A fitted model's guesses for possibly hypothetical materials (not first-principles results):

## NbTcB3 (Cmcm)
ML-r²SCAN results
permittivity at 633 nm (ε1): -2.6